Surrogate-model predictions

Q: What does estimated r2SCAN+rVV10 give for a TbHg(100)/V3B2(100) junction?
A: The work of separation is 3.69 J m⁻².

Task: estimate the estimated r2SCAN+rVV10 result for Sr2TiO4(001) with a Ce(111) overlayer (remark: this method failed a lab check: a work of adhesion's change between two substrates).
Answer: work of separation 1.69 J m⁻²

Task: estimate the estimated r2SCAN+rVV10 result for a Ta2Si(112)/SnNb2O6(001) junction (remark: this method failed a lab check: work of separation).
Answer: work of separation 2.46 J m⁻²

Q: What does estimated r2SCAN+rVV10 give for a LaSF(001)/NdSF(001) junction?
A: The work of separation is 1.32 J m⁻².

Q: What does estimated r2SCAN+rVV10 give for a MoSe2(0001)/NaYS2(0001) junction?
A: The work of separation is 0.28 J m⁻².

Task: estimate the estimated r2SCAN+rVV10 result for R-3m PtTe(0001) on R-3m Ti5Al2C3(0001).
Answer: work of separation 2.71 J m⁻²

Q: What does estimated r2SCAN+rVV10 give for an YPd3(110)/AgAlSe2(101) junction (remark: this method failed a lab check: work of separation)?
A: The work of separation is 1.74 J m⁻².

Task: estimate the estimated r2SCAN+rVV10 result for a PdCu3(110)/ScGe(111) junction.
Answer: work of separation 2.83 J m⁻²

Q: What does estimated r2SCAN+rVV10 give for LaOCl(001) with a Ca(001) overlayer (remark: this method failed a lab check: a work of adhesion's change between two substrates)?
A: The work of separation is 0.45 J m⁻².

Task: estimate the estimated r2SCAN+rVV10 result for I4/mmm La2BiO2(101) on P-3m1 Hf2N2S(0001) (remark: this method failed a lab check: work of separation).
Answer: work of separation 1.11 J m⁻²

Task: estimate the estimated r2SCAN+rVV10 result for TiAl(101) on Y-ended YB2(0001) (aluminium diboride structure) (remark: this method has passed no lab check, and failed one on pairs that react).
Answer: work of separation 2.6 J m⁻²

Task: estimate the estimated r2SCAN+rVV10 result for I4/mmm TiAl3(112) on P4/mbm Hf3Si2(110).
Answer: work of separation 3.46 J m⁻²

Q: What does estimated r2SCAN+rVV10 give for an YAg(110)/PtAs2(100) junction (remark: this method failed a lab check: work of separation)?
A: The work of separation is 2.63 J m⁻².

Q: What does estimated r2SCAN+rVV10 give for a PdSi(111)/MoSi2(101) junction?
A: The work of separation is 2.87 J m⁻².

Task: estimate the estimated r2SCAN+rVV10 result for a SmSI(0001)/GeSe(100) junction.
Answer: work of separation 0.22 J m⁻²

Task: estimate the estimated r2SCAN+rVV10 result for P63/mmc Ti2GaC(0001) on Pnma SrRuO3(100).
Answer: work of separation 4 J m⁻²